Surrogate-model predictions (not simulated directly).

We ran ML-r²SCAN+rVV10 with HSE06 band edges on monolayer MoSSe (S side down) on In(101) (remark: this method failed a lab check) and found that its electron barrier is 0.2 eV.

When the Cu(100)–1L MoS2 interface is calculated with ML-r²SCAN+rVV10 with HSE06 band edges (remark: this method failed a lab check), the electron barrier is 0.6 eV.

We ran ML-r²SCAN+rVV10 with HSE06 band edges on the Re(10-10)–1L Sb2Te3 interface (remark: this method failed a lab check) and found that its electron barrier is -0.1 eV.

When the VN(100)–1L WSSe (Se side down) interface is calculated with ML-r²SCAN+rVV10 with HSE06 band edges (remark: this method failed a lab check), the electron barrier is 0.6 eV.

We ran ML-r²SCAN+rVV10 with HSE06 band edges on monolayer phosphorene on Ru(0001) (remark: this method failed a lab check) and found that its electron barrier is 0.5 eV.

We ran ML-r²SCAN+rVV10 with HSE06 band edges on monolayer antimonene on NiSi2(111) (remark: this method failed a lab check) and found that its electron barrier is 0.9 eV.

When the Td-WTe2–1L Bi2Te3 interface is calculated with ML-r²SCAN+rVV10 with HSE06 band edges (remark: this method failed a lab check), the electron barrier is -0.3 eV.

We ran ML-r²SCAN+rVV10 with HSE06 band edges on the Ca2N–1L BiOI interface (remark: this method failed a lab check) and found that its electron barrier is -0.7 eV.

We ran ML-r²SCAN+rVV10 with HSE06 band edges on the Pd(110)–1L SnO interface (remark: this method failed a lab check) and found that its electron barrier is 2.2 eV.

When the Pb(110)–1L MoSSe (Se side down) interface is calculated with ML-r²SCAN+rVV10 with HSE06 band edges (remark: this method failed a lab check), the electron barrier is 0.6 eV.

We ran ML-r²SCAN+rVV10 with HSE06 band edges on monolayer GeSe on Sn(101) (remark: this method failed a lab check) and found that its electron barrier is 0.9 eV.

When the Cd(0001)–1L MoS2 interface is calculated with ML-r²SCAN+rVV10 with HSE06 band edges (remark: this method failed a lab check), the electron barrier is 0.2 eV.

We ran ML-r²SCAN+rVV10 with HSE06 band edges on monolayer ZrNCl on PtTe (remark: this method failed a lab check) and found that its electron barrier is 0.3 eV.

We ran ML-r²SCAN+rVV10 with HSE06 band edges on the Au(100)–1L MoSSe (Se side down) interface (remark: this method failed a lab check) and found that its electron barrier is 0.9 eV.

When the 1T-TaS2–1L SnS interface is calculated with ML-r²SCAN+rVV10 with HSE06 band edges (remark: this method failed a lab check), the electron barrier is 1.8 eV.

We ran ML-r²SCAN+rVV10 with HSE06 band edges on the Sc(10-10)–1L WSi2N4 interface (remark: this method failed a lab check) and found that its electron barrier is 0.1 eV.